Estimated by a model fitted to DFT

Ge migration by the vacancy mechanism in CaF2 (Fm-3m) (fluorite-type, on Ca's site, paired with a vacancy of Ca, charge 0) was studied in ML-predicted HSE06, where its migration barrier equals 1.99 eV.